Surrogate-model predictions for materials that may not exist (not first-principles results).

| Crystal | Space group | Functional | Adsorption energy of OH by BEEF-vdW [eV] |
|---|---|---|---|
| hexagonal iridium boride IrB2 (10-11) surface | #191 | ML-BEEF-vdW, on RPBE's structures | -0.54 |